Neural-network predictions for known or invented materials (not first-principles results):

[ML-r2SCAN] SrAg₂Zn in No. 62, (100)-oriented surface: work function = 2.59 eV
[ML-r2SCAN] Y₃Cu₄Ge₂ in No. 164, (112̄1)-oriented surface: work function = 3.48 eV
[ML-r2SCAN+rVV10] NbMoInB2 in Cmcm, (001) surface: work function = 4.25 eV
[ML-r2SCAN] LiMg₈Au₆ in No. 148, (0001)-oriented surface: work function = 3.42 eV
[ML-r2SCAN] Ti₉Si₂PtCN₂ in No. 216, (111)-oriented surface: work function = 4.40 eV
[ML-r2SCAN] Zr3Pd2Ga2 in Pbcm, (001) surface: work function = 4.01 eV
[ML-r2SCAN] Fe₃Co₄Zn in No. 166, (011̄8)-oriented surface: work function = 4.83 eV
[ML-r2SCAN] V₈Cu in No. 139, (001)-oriented surface: work function = 3.83 eV